Surrogate-model predictions

surrogate r²SCAN+rVV10 gives a LiPd(0001)/Bi4Se3(0001) junction an ideal work of separation of 1.45 J/m^2. surrogate r²SCAN+rVV10 predicts that Cu3Au(111) on WO2(100) (tugarinovite structure) (remark: this method has passed no lab check, and failed one on pairs that react) has an ideal work of separation of 1.47 J/m^2. surrogate r²SCAN+rVV10 predicts that a Pt3Si(10-1)/tantalum monoboride (010) junction has an ideal work of separation of 5.14 J/m^2. surrogate r²SCAN+rVV10 gives an YPt2(110)/Nb3Au(110) junction an ideal work of separation of 4.61 J/m^2.